β-Ga1.5In0.5O3/β-Ga0.75Al1.25O3 heterostructure (substrate: β-In0.25Ga1.75O3(010)) by an ML model of a dielectric-dependent hybrid with spin–orbit coupling (remark: this method failed a lab check) → electron barrier from the first layer into the second 1.61 eV
tetragonal LaPt2GaAl (P4/nmm, no. 129) by ML-r2SCAN → bulk modulus 125 GPa
AgNb0.75Ta0.25O3/KNb0.5Ta0.5O3 heterostructure (substrate: NdScO3(001)) by an ML model of a dielectric-dependent hybrid with spin–orbit coupling (remark: this method failed a lab check) → electron barrier from the first layer into the second 0.17 eV
cubic MgW2 (110) surface (Fd-3m, no. 227) by ML-r2SCAN → surface energy 2.47 J/m2
GaP0.3125As0.6875/Ga0.9375Al0.0625As heterostructure (substrate: GaAs(110)) by ML-HSE06 with spin–orbit coupling (remark: this method failed a lab check) → hole barrier from the first layer into the second -0.06 eV
trigonal Mn3H4As2O8 (P-3, no. 147) by ML-r2SCAN+U → mean electron effective mass 0.68 m_e
monoclinic CsFrInSb2 (P2_1/m, no. 11) by ML-r2SCAN → electronic permittivity by r2SCAN 7.44
rhombohedral RaSrPo2 (R-3m, no. 166), vacancy on the Sr sublattice by ML-DD-RSH-CAM (remark: further charges may be stable) → transition level above valence band (0/-1) 0.48 eV
orthorhombic SrPt2Mg (Pmmn, no. 59) by ML-r2SCAN, quasi-harmonic to first order → mean linear thermal expansion at 300 K by r2SCAN 13.1 10⁻⁶/K
monolayer GaS on As(01-12) by ML-r2SCAN+rVV10 with HSE06 band edges (remark: this method failed a lab check) → electron barrier 0.88 eV
β-AlGa0.5In0.5O3/β-Al1.5In0.25Ga0.25O3 heterostructure (substrate: β-Ga2O3(−201)) by an ML model of a dielectric-dependent hybrid with spin–orbit coupling (remark: this method failed a lab check) → hole barrier from the first layer into the second 0.44 eV
a-SiO2/(In,P)Ox/a-HfO2 (In:P = 50:50 in the interlayer) by ML-r2SCAN (remark: a learned potential made the glass; this method failed a lab check; the HfO2 is largely crystalline) → threshold shift -0.257 V
SiO2 (Fd-3m), interstitial Si, in the growth that favours it most by ML-r2SCAN with HSE06 band edges (remark: further charges may be stable) → formation energy with Fermi level in mid gap 5.29 eV
tetragonal Mn3Sb3Te2O2 (001) surface (I4/mmm, no. 139) by ML-r2SCAN+rVV10 → surface energy 0.23 J/m2
PbSi17O36 (I-4), neutral O vacancy, O-rich by ML-r2SCAN → formation energy 2.31 eV
tetragonal Na2MgSiS4 (I-42m, no. 121) by ML-r2SCAN+rVV10 → mean linear thermal expansion at 300 K 21.3 ppm/K
ZrNi2Ga on Ge(001) by ML-r2SCAN with HSE06 band edges (remark: this method failed a lab check) → electron barrier 0.40 eV
a-Si0.41Al0.38Y0.21O1.53N0.12 by ML-HSE06 (remark: a learned potential made the glass) → predicted gap with tail states 4.99 eV
orthorhombic Mn2Fe3O3S2 (Pbam, no. 55), 300 K by ML-r2SCAN → isotopically pure lattice thermal conductivity 2.08 W/(m K)
hexagonal NaSrP (P-62m, no. 189) by ML-r2SCAN and r2SCAN+rVV10 → electronic permittivity 6.76
Ra3RhN3 (P63/m) by ML-HSE06 → predicted band gap 0.00 eV
a-SiO2/(Tb,Ca)Ox/a-HfO2 (Tb:Ca = 50:50 in the interlayer) by ML-r2SCAN (remark: a learned potential made the glass; this method failed a lab check; the HfO2 is largely crystalline) → threshold shift -0.680 V
Pt3Mo gate on amorphous silica by ML-r2SCAN (remark: a learned potential made the glass) → unrelaxed work of separation 0.62 J/m²
1L h-BN on a nickel disilicide (111) electrode by ML-r2SCAN+rVV10 → unrelaxed work of separation 0.28 J/m²
orthorhombic Cd2TlGdO4 (Ama2, no. 40) by ML-r2SCAN → mean electron effective mass 0.47 m_e
Ba0.5Sr0.5Hf0.25Ge0.75O3/Pb0.5Sr0.5ZrO3 heterostructure (substrate: BaSn0.5Ti0.5O3(001)) by an ML model of a dielectric-dependent hybrid with spin–orbit coupling (remark: this method failed a lab check) → hole barrier from the first layer into the second -0.93 eV
CaTl (P4/mmm) by ML-r2SCAN → predicted band gap 0.00 eV
monoclinic MgN2Cl2 (001) surface (C2/m, no. 12) by ML-r2SCAN+rVV10 → surface energy 0.07 J/m2
indium phosphide (100) with a V3B2 overlayer by ML-r2SCAN with HSE06 band edges (remark: this method failed a lab check) → electron barrier 0.37 eV
monoclinic Tl2(OH)Cl (P2_1/m, no. 11) by ML-r2SCAN+rVV10 → hole mass 0.94 m_e
SiGe(100) with a Nb2AlC overlayer by ML-r2SCAN → interface energy 0.62 J/m²
GaSb0.125As0.875/Ge0.6875Si0.3125 heterostructure (substrate: GaAs(110)) by ML-HSE06 with spin–orbit coupling (remark: this method failed a lab check) → hole barrier from the first layer into the second -0.15 eV